Learned estimates of DFT results

We ran ML-r2SCAN on largely disordered Al3Ni deposited on ZrO2 (remark: a learned potential made the glass) and found that its work of separation W_sep without relaxation is 2.20 J/m2. When Mo3Ba deposited on Al2O3 is calculated with ML-r2SCAN (remark: a learned potential made the glass), the work of separation W_sep without relaxation is 1.88 J/m2. We ran ML-r2SCAN on crystalline WAuC2 deposited on ZrO2, interfacial oxygen 7 nm⁻² (remark: a learned potential made the glass) and found that its work of separation W_sep without relaxation is 2.66 J/m2. When Mg3Mn deposited on HfO2 is calculated with ML-r2SCAN (remark: a learned potential made the glass), the work of separation W_sep without relaxation is 1.83 J/m2.